Values estimated by a neural network for real and hypothetical materials (not simulated directly).

Calculations on the Ga₀.₁₂₅In₀.₈₇₅As–Ga₀.₈₇₅In₀.₁₂₅Sb heterointerface, strained to InP (110) with ML-HSE06 + spin-orbit coupling (remark: this method failed a lab check) yield a hole barrier from the first layer into the second of -0.79 eV.
Calculations on a (001)-oriented Fe₄Zn₅ surface in I4/mmm, no. 139 with ML-RPBE yield an adsorption energy of H by RPBE of 0.10 eV.
With ML-hybrid DFT (HSE06), we obtain for CsRbLi2Y4O8 in Cmcm a predicted band gap of 5.21 eV.
Calculations on a film of Au(100) [Fm-3m] on CaO(100) [Fm-3m], coincidence cell 2 with ML-r²SCAN+rVV10 with HSE06 band edges (remark: this method failed a lab check) yield an electron barrier of 3.41 eV.
Calculations on SiO₂/HfO₂ (amorphous, oxide dipole layer with La/Ta = 50/50) with ML-DFT (r2SCAN) (remark: a learned potential made the glass; this method failed a lab check; the HfO2 is largely crystalline) yield a threshold shift of -0.363 V.
Calculations on Zn0.375Mg0.625S0.1875Te0.8125/ZnTe on In0.55Ga0.45As(001) with ML-HSE06 + spin-orbit coupling (remark: this method failed a lab check) yield a hole barrier from the first layer into the second of -0.51 eV.
Calculations on amorphous SiAlSrOxNy (Si:Al:Sr = 71:22:7, O:N = 88:12) with ML-DFT (r2SCAN) (remark: a learned potential made the glass) yield a predicted gap with tail states of 3.96 eV.
Calculations on B₃GaAs₄ in P-43m, no. 215 with ML-r²SCAN+rVV10 yield a mean linear thermal expansion at 300 K of 4.8 ppm/K.
Calculations on the VB₂(10-12) [P6/mmm]/InF₃(10-14) [R-3c] interface, coincidence cell 2 with ML-r²SCAN+rVV10 (remark: this method failed a lab check) yield a work of separation of 2.24 J/m².
Calculations on Zr2NiGa8 in P4/mmm with ML-DFT (r2SCAN) yield a formation energy of -0.44 eV/atom.
Calculations on SrSnN₂ in Pna2₁, no. 33 with ML-DFT (r2SCAN) yield a predicted band gap of 1.61 eV.
Calculations on a neutral missing Zn atom in ZnInSnS₄ in P-1, no. 2 (Zn-rich) with ML-DFT (r2SCAN) yield a formation energy of 1.72 eV.
With ML-HSE06 + spin-orbit coupling, we obtain for In0.5625Al0.1875Ga0.25As/In0.625Ga0.375As on InP0.5625Sb0.4375(001) (remark: this method failed a lab check) a hole barrier from the first layer into the second of -0.09 eV.
Calculations on BaLaTaO₅ in P-1, no. 2 with ML-DFT (r2SCAN) yield an electronic permittivity by r2SCAN of 4.04.
With ML-HSE06 on a learned potential's paths, we obtain for Cd migration by the vacancy mechanism in CdSiP2 in I-42d (charge: 2, path: the easiest) a migration barrier of 0.74 eV.
Calculations on HgSe in F-43m with ML-r²SCAN+rVV10 yield a mean lattice thermal conductivity with one isotope of each element at 300 K by the Boltzmann equation in r2SCAN of 0.70 W/(m K).
Calculations on a (31-1)-oriented Ni₄AuB surface in C2/m, no. 12 with ML-DFT (r2SCAN) yield a work function of 4.98 eV.
Calculations on LiEu₂Mn₆Si₅ in P3m1, no. 156 with ML-DFT (r2SCAN) yield a bulk modulus of 68 GPa.
Calculations on amorphous Ga₀.₃₇Ba₀.₃₃Al₀.₃O₁.₃₃₅ with ML-DFT (r2SCAN) (remark: a learned potential made the glass) yield a static dielectric constant of 11.3.
Calculations on Fe₄GaAl₃ in P2/m, no. 10 with ML-DFT (r2SCAN) yield a plasma frequency of 2.42 eV.
Calculations on a (001)-oriented PbF₂ surface in P2₁2₁2₁, no. 19 (from the bulk band edges) with ML-r²SCAN+rVV10 yield an ionization potential of 6.71 eV.
With an ML model of a learned potential, we obtain for amorphous Si84La11Y5 oxynitride with 31% N a density of 3.19 g/cm³.
With ML-DFT (r2SCAN), we obtain for ScGa in R-3c, no. 167 a predicted band gap of 0.00 eV.
With ML-DFT (r2SCAN), we obtain for CaScAlCrB₁₆ in P4/mmm, no. 123 a shear modulus of 112 GPa.